CuS₃I₂ (P2₁/m, No. 11) by ML-r2SCAN => largest atomic moment 0.245 μB
Be₂HgS₃ (Cc, No. 9), S antisite on the Hg site, in the growth that favours it most by ML-r²SCAN with HSE06 band edges (remark: further charges may be stable) => formation energy with Fermi level at valence band top (charge +2) 1.01 eV
PdNi₆Co (P4/mmm, No. 123) by ML-r2SCAN => states at the Fermi level 1.06 per eV per atom
TiHf₃C₄ (Cmmm, No. 65) by ML-r2SCAN => cohesive energy 7.80 eV/atom